Task: estimate the ML-r²SCAN with HSE06 band edges result for Sr vacancy in SrLa2O4 in Fd-3m (remark: further charges may be stable).
Answer: transition level above valence band (+1/0) 1.03 eV

Q: What does ML-r²SCAN with HSE06 band edges give for the InAlAs2(110)/TiIr3 interface (remark: this method failed a lab check)?
A: The electron barrier is 0.52 eV.